Values estimated by a neural network for possibly hypothetical materials

When non-crystalline Al0.35Lu0.33Zr0.32O1.66 is calculated with ML-r²SCAN+rVV10 (remark: a learned potential made the glass), the ΔE_form is -3.57 eV/atom.